Estimates, from a fitted model

For each compound: ML-estimated band gap energy [eV]; ML-estimated room-temperature thermal conductivity [W/(m K)]; ML-estimated Debye temperature [kelvins]
SmAgS2: 2.2, 0.9, 242
Ca0.42Al0.58Bi0.0318As0.9682: 1.4, 2.9, 311
TeSe2: 1.2, 1.6, 160
Eu3Mn2O7: 1.6, 3.4, 384
Sr1.6Ca0.4InO3F: 4.4, 2.3, 384
MnPS: 1.0, 9, 478
Cu0.99Co0.01Cl2O6: 3.3, 1.9, 243
Rb2Cd3I8: 3.2, 0.35, 104
BaSr0.7Ca0.3SeF: 2.8, 6.2, 235
VMg2N3 (P6_3mc): 2.5, 11, 617
Zn5GaSnO8: 3.1, 9, 433
C0.75Si0.25: 3.1, 290, 1190
GaAsSnSe: 0.74, 4.2, 219
Y2Te2O: 1.4, 1.9, 228
Ba(SSi3)2·2H2O: 2.4, 2.5, 302
Ba1.724H2.447Cl0.6I0.4: 3.2, 1.6, 223
TlSmSe2: 1.5, 1.0, 179
BeZn3S3.8Te0.2: 3.8, 4.9, 379
Na2MgGeS4: 3.6, 1.5, 301
Cu2Zn0.3Cd0.7SnS4: 1.4, 2.9, 280
RbYZnSe3: 2.5, 1.2, 199
CuLaSSe: 2.0, 1.2, 273
K2Te3NiO11: 2.5, 2.6, 375
V2Ta2ZnO11: 2.7, 2.4, 393
SmInS0.03O2.97: 4.1, 4.1, 416
SiOsS: 1.4, 19, 440
Cr2Cu3Pt3C12N14: 2.9, 3.3, 236
InTe0.7Sb1.3Se4Br: 1.4, 0.50, 162
SiHg4Te2O4: 1.7, 1.0, 161
Ba3Mn0.0194Co0.9496S6: 1.5, 0.9, 233
Nd12SnO20: 4.9, 2.2, 386
Zn1.99Mg0.01NF (Pna2_1): 3.2, 6.1, 384